Machine-learning estimates, not calculations

Within estimated HSE, interstitial F next to interstitial N in 4H-SiC [P63mc] is found to have a binding energy (positive means attraction) for (Fᵢ–Nᵢ)′ formed from Fᵢ′ + Nᵢ× of 0.76 eV. Within estimated HSE, Y_Hf-V_Hf in monoclinic hafnium oxide is found to have a binding energy (positive means attraction) for (Y_Hf–V_Hf)′ formed from Y_Hf′ + V_Hf× of 0.32 eV.